Surrogate-model predictions

compound  theory  remark  result
P-3m1 Ni2In3(01-11) on top of I4/m Ta4N5(001)  ML-predicted r²SCAN+rVV10  -  separation work 1.98 J/m^2
Fm-3m ScS(100) on top of R32 Ni3S2(10-11)  ML-predicted r²SCAN+rVV10  -  separation work 1.49 J/m^2
I-42d CuInSe2(101) on top of I-42d CuAlSe2(101)  ML-predicted r²SCAN+rVV10  -  separation work 0.94 J/m^2
Im-3m Na(110) on top of P63/mmc MnSb(10-10)  ML-predicted r²SCAN+rVV10  -  separation work 1.26 J/m^2
Fm-3m Cu(100) on top of Pm-3m ScPd3(100)  ML-predicted r²SCAN+rVV10  -  separation work 3.34 J/m^2
Pm-3m CoGa(110) on top of I4/mmm ZrAl3(101)  ML-predicted r²SCAN+rVV10  -  separation work 3.06 J/m^2
Ti(0001) on top of RhSi(001)  ML-predicted r²SCAN+rVV10  this method has passed no lab check, and failed one on pairs that react  ideal work of separation (W_sep) 4.33 J/m^2
P42/nmc Nb4O5(201) on top of P3121 BiPO4(0001)  ML-predicted r²SCAN+rVV10  this method failed a lab check: work of separation  separation work 1.75 J/m^2
P63/mmc Ti3Al(10-10) on P42/mnm MoO2(100)  ML-predicted r²SCAN+rVV10  -  separation work 4.21 J/m^2
Pm-3m LaCd(100) on top of R-3m RbSmS2(11-20)  ML-predicted r²SCAN+rVV10  this method failed a lab check: work of separation  separation work 1.41 J/m^2
P63/mmc Pm(0001) on top of Pmn21 Cu2ZnSiS4(010)  ML-predicted r²SCAN+rVV10  this method failed a lab check: work of separation  separation work 1.89 J/m^2
Pm-3m ScPt(111) on P-1 In4Sn3O12(001)  ML-predicted r²SCAN+rVV10  this method failed a lab check: work of separation  separation work 3.45 J/m^2
P4/mmm PdHg(101) on top of Pm-3m LaPb3(110)  ML-predicted r²SCAN+rVV10  -  separation work 1.82 J/m^2
Pm-3m TmTl(111) on Pm-3m Ti3AlN(111)  ML-predicted r²SCAN+rVV10  -  separation work 2.69 J/m^2
Cmcm ZrSi2(010) on top of Fm-3m HfN(100)  ML-predicted r²SCAN+rVV10  -  separation work 2.78 J/m^2
I41md TaAs(001) on top of Pnma PdGe(111)  ML-predicted r²SCAN+rVV10  -  separation work 3.31 J/m^2
P21212 Pd7Se4(010) on top of Pbcn MgTe2O5(001)  ML-predicted r²SCAN+rVV10  this method failed a lab check: work of separation  separation work 0.88 J/m^2
Fm-3m YH2(110) on top of Im-3m V(111)  ML-predicted r²SCAN+rVV10  -  separation work 2.62 J/m^2
Cmcm HfGe2(010) on P4/nmm CuMnAs(100)  ML-predicted r²SCAN+rVV10  -  separation work 2.4 J/m^2
Na(110) on top of CoSi2(110)  ML-predicted r²SCAN+rVV10  this method has passed no lab check, and failed one on pairs that react  ideal work of separation (W_sep) 1.5 J/m^2
Pm-3m YAg(110) on top of I-42d SiO2(110)  ML-predicted r²SCAN+rVV10  this method failed a lab check: work of separation  separation work 2.45 J/m^2
I4/mmm HfH2(101) on top of P4/nmm SrTiN2(001)  ML-predicted r²SCAN+rVV10  this method failed a lab check: work of separation  separation work 0.88 J/m^2
I4/mcm Co2B(101) on top of Im-3m Ta(100)  ML-predicted r²SCAN+rVV10  -  separation work 5.22 J/m^2
Pnma GdGaO3(001) on top of Pnma CaSnO3(001)  ML-predicted r²SCAN+rVV10  -  separation work 3.45 J/m^2